Output of a DFT surrogate (not calculations)

When a Gd3Si5/c-BN (001) Schottky contact is calculated with ML-r2SCAN with HSE06 band edges (remark: this method failed a lab check; 4f levels left out), the φBn is 3.37 eV.
We ran ML-r²SCAN on WSb2O6 (P1) and found that its static dielectric constant ε0 is 36.3.
When an a-Hf0.8Zr0.2O2/SiGe3 stack is calculated with ML-r2SCAN with hybrid band edges (remark: a learned potential made the glass; this method failed a lab check), the CBO (Hf0.8Zr0.2O2 minus SiGe3) is 2.23 eV.
We ran ML-r²SCAN on the (114) surface of TcPtSn4 (I4/mcm) and found that its work function φ is 4.36 eV.
When the CdCl2 (0001) [R-3m]/SrZnO2 (001) [Pnma] heterointerface is calculated with ML-r2SCAN+rVV10 with HSE06 band edges, the barrier height for holes going from CdCl2 to SrZnO2 is -2.51 eV.
We ran ML-r2SCAN with HSE06 band edges on antisite Hg on the S sublattice (HgS) in MgHgS2 (Pmc2_1) (remark: further charges may be stable) and found that its (+/0) level relative to the valence band maximum is 1.86 eV.
When C12H18O5 (P-1) is calculated with ML-r2SCAN+rVV10, the electron band mass is 9.0 mₑ.
When Pu2FeB4PtO12 (R-3) is calculated with ML-r2SCAN, quasi-harmonic to first order, the mean linear thermal expansion coefficient at room temperature from r2SCAN is 5.2 10⁻⁶/K.
When the (0001) surface of Cu3Te2S (P-3m1) is calculated with ML-r²SCAN, the work function φ is 5.18 eV.
When the Sc2VZnB2 (210) surface (P-4) is calculated with ML-r²SCAN, the surface energy σ is 1.94 J m-2.
We ran ML-HSE on Al on Zn's site in Zn2TeSe (P-4m2) (remark: further charges may be stable) and found that its (+/0) level relative to the valence band maximum is 1.98 eV.
We ran ML-HSE on Mg3BeSe4 (Pmn2_1) and found that its estimated bandgap is 3.96 eV.
When HgSe2S4 (C2) is calculated with ML-r2SCAN+rVV10, the B0 is 18.7 GPa.
We ran ML-r2SCAN+rVV10 on Sb28H26Cl6N4Pt (P-1) and found that its formation enthalpy is -0.24 eV per atom.
When amorphous Se80Si11Te9 is calculated with ML-r²SCAN (remark: a learned potential made the glass), the zero-frequency dielectric constant is 9.2.
We ran ML-r²SCAN on CoSn2Pd10Au7 (P4mm) and found that its shear elastic modulus is 37.7 GPa.
When interstitial Se in LiNpSe2 (R-3m) (in the growth that favours it most) is calculated with ML-r2SCAN+rVV10 with HSE06 band edges (remark: further charges may be stable), the midgap formation energy is 1.97 eV.
When Au in dilute solid solution in Sb (R-3m) is calculated with ML-r2SCAN+rVV10, the solution energy relative to the elemental solute is 0.64 eV.
When a MoPt gate electrode on a-HfSiO4 is calculated with ML-r²SCAN (remark: a learned potential made the glass), the work of separation W_sep without relaxation is 1.34 J m-2.
We ran ML-r2SCAN+rVV10 on amorphous Zn66Sn26Hf8 oxide (remark: a learned potential made the glass) and found that its formation energy is -1.85 eV per atom.
When Ti2Pd3 on Si(110) is calculated with ML-r²SCAN, the energy per unit interface area is 0.01 J m-2.
We ran ML-r2SCAN+rVV10 with HSE06 band edges on the ML BiOCl/Re (10-10) interface (remark: this method failed a lab check) and found that its φBn is -0.33 eV.
We ran ML-r²SCAN on Tl2InCr2HfSe8 (C2/m) and found that its B0 is 32.3 GPa.
When La3Li4O12 (P21) is calculated with ML-r²SCAN, the shear elastic modulus is 33.3 GPa.